Neither calculated nor measured, every value below is a machine-learned model's estimate of what the named method would find. Some random noise has been added.

Modelling the S<sub>i</sub>–Ru<sub>i</sub> complex in diamond-cubic Ge (Fd-3m, no. 227) with ML-predicted HSE06, one finds that the binding energy (energy cost of separating the pair) for neutral defects is 1.5 eV.
At the ML-predicted HSE06 level, the binding energy E_b (isolated defects minus complex) for neutral defects for Be on Ge's site next to interstitial Pd in diamond-cubic Ge (Fd-3m) is about 1.40 eV.
Based on ML-predicted HSE06, the binding energy (neutral pair from neutral constituents, energy cost of separating the pair) for the aluminum-cobalt pair (Al_{Ge}–Co_{Ge}) in zinc-blende SiGe (long-range-ordered alloy) is estimated at 0.0 eV.
ML-predicted HSE06 puts the attachment energy (one extra neutral interstitial joining a neutral cluster, positive if bound) for a single Mn interstitial held at a cluster of one Mg substituted next to a vacancy in diamond cubic Si at 2.29 eV.
We report the ML-predicted HSE06 binding energy (positive if they attract) (between neutral defects) for B(Ge)-Ta(i) in zinc blende Si0.5Ge0.5 (compositionally ordered alloy) as about 1.20 eV.
According to ML-predicted HSE06, the binding energy for neutral pair from neutral constituents (isolated defects minus complex) for a pair made of a C interstitial defect and substitutional Bi in diamond cubic Si (Fd3̄m) equals 0.49 eV.
With the ML-predicted HSE06 functional, the pair binding energy for neutral defects (energy cost of separating the pair) for a substitutional Be dopant next to the Co interstitial in diamond-cubic Ge works out to 1.6 eV.
In the case of the Nb_Ge-Sn_Ge complex in diamond-cubic germanium, the complex binding energy (positive if bound) for neutral defects from ML-predicted HSE06 is 0.5 eV.
For the NAl3V complex in Si (remark: all defects neutral), ML-predicted HSE06 gives the overall binding energy as 5.6 eV.
The ML-predicted HSE06 prediction for the pairing energy (neutral defects, positive if bound) of a Cu–Ni defect pair (Cu_Si–Niᵢ) in zincblende Si₀.₅Ge₀.₅ (chemically ordered alloy) is about 1.4 eV.
Note on the Pd(i)–Si(Ge) pair in α-Ge: pairing energy for neutral pair from neutral constituents (positive means attraction) with ML-predicted HSE06 is 0.51 eV.
ML-predicted HSE06 puts the binding energy (positive if they attract) (between neutral defects) for the palladium-oxygen pair (Pd(Si)–O(i)) in diamond cubic elemental silicon at about 0.6 eV.
Within the ML-predicted HSE06 approximation, the pairing energy (neutral defects, positive if bound) for the Pd_i–Ag_Si complex in Si takes the value 1.63 eV.
The predicted E_bind for neutral pair from neutral constituents (isolated defects minus complex) for a nearest-neighbor Cd_Si–W_Si pair in silicon, using ML-predicted HSE06, is 0.3 eV.
